Within ML-r2SCAN+rVV10, orthorhombic CaPtO3(011) covered by cubic HoTl(110) (remark: this method failed a lab check) is found to have a work per unit area to separate the interface into two free surfaces of 4.4 J/m².
cubic SiGe(110) covered by orthorhombic PrScO3(101) was studied in ML-r2SCAN+rVV10 (remark: this method failed a lab check), where its work per unit area to separate the interface into two free surfaces equals 1.7 J/m².